The following values are all machine-learning estimates of the named functional's results, rather than calculations or measurements. Some random noise has been added.

Turning to substitutional Au on the La site immediately neighbouring interstitial Ag in La2O3 (P-3m1), the estimated HSE06 pair stabilization energy (energy saved by combining two neutral defects into a neutral complex) amounts to 5.0 eV.
What does estimated HSE06 give for the pairwise binding energy of an extra Au atom between lattice sites and Co at a site normally held by Al side by side in rhombohedral LaAlO3 (remark: all defects neutral)? 0.6 eV.
The estimated HSE06 pair binding strength (energy by which the neutral pair lies below its separate neutral constituents) for a single Ta atom replacing Ce next to an extra Zn atom between lattice sites in CeO2 (Fm-3m) is 1.45 eV.
The estimated HSE06 neutral-pair binding energy for a single Ta interstitial taken up by a vacancy left by a missing O atom in rutile TiO2 is -0.93 eV.
Estimated pairwise binding energy for Fe on the Te sublattice directly beside the Fe_Te substitutional defect in monolayer MoTe2 (remark: all defects neutral) (estimated HSE06): 0.61 eV.
This section concerns MgO containing an extra Co atom between lattice sites and the P-on-O substitution as nearest neighbours, whose pairing energy (isolated neutral defects minus neutral pair, positive if bound) in estimated HSE06 is about 5.5 eV.
Within estimated HSE06, the pairing energy (isolated neutral defects minus neutral pair, positive if bound) for the Cl_i defect immediately neighbouring an extra N atom between lattice sites in Cu2O comes to 2.2 eV.
Result for Co substituting for Ga paired with an interstitial Sc atom at nearest-neighbour distance in zinc-blende GaP, estimated HSE06 level, neutral complex binding energy: 1.8 eV.
For an extra H atom between lattice sites paired with N occupying one O site at nearest-neighbour distance in wurtzite BeO, the estimated HSE06 binding energy (energy released when two neutral defects form a neutral pair) is 6.3 eV.
Density functional theory with estimated HSE06 puts the binding energy for the nearest-neighbour pair of Sb on the In sublattice and Sb occupying one O site in InGaZnO4 (P2/m) (remark: all defects neutral) at 1.21 eV.
At the estimated HSE06 level, the pairwise binding energy for Te occupying one S site and an interstitial Nb atom side by side in WS2 (P63/mmc) (remark: all defects neutral) is -0.1 eV.
According to estimated HSE06, the defect binding energy (pair and separate parts all uncharged, positive means bound) for the Nb interstitial as a nearest neighbour of Al substituting for Si in 4H-SiC equals 3.8 eV.
The estimated HSE06 prediction for the complex binding energy (sum of the two neutral formation energies minus that of the neutral pair) of the 1NN complex of the Ta-on-Ga substitution with the B interstitial in zinc-blende GaP is about 2.1 eV.
